A fitted model's guesses for real and hypothetical materials (not simulated directly):

[ML-r²SCAN+rVV10 with HSE06 band edges] film of cubic TmIn₃(100) on monoclinic Cu₂GeSe₃(010) (remark: this method failed a lab check; 4f levels left out): n-type barrier height = -0.10 eV
[ML-DFT-r2SCAN] YPt3Ga3 (R-3): resistivity ρ at 300 K = 45.0 uOhm cm
[ML-DFT-r2SCAN] Co₃Nb/a-HfO₂ gate stack, with 4.5 O/nm² at the interface (remark: a learned potential made the glass; this method failed a lab check): effective metal work function = 4.48 eV
[ML-r²SCAN+rVV10] In₂FeSb₁₀Ru₃ (Immm): predicted VBM–CBM gap = 0.00 eV
[ML-r²SCAN+rVV10] KCeCu2Cl8 (P-1): hole effective mass mp* = 11.0 m_0
[ML-DFT-r2SCAN] Hf₁₀Zn₂Cu₃Os₂ (I4/mcm): resistivity ρ at 300 K = 136 uOhm cm
[ML-r²SCAN with HSE06 band edges] YAlN2 (P3121), interstitial N (remark: further charges may be stable): donor level (1+/0) above Ev = 1.15 eV
[ML-DFT-HSE06] BaS₇P₁₂ (R-3), (11-20)-oriented surface, from the bulk band edges: ionization potential = 6.01 eV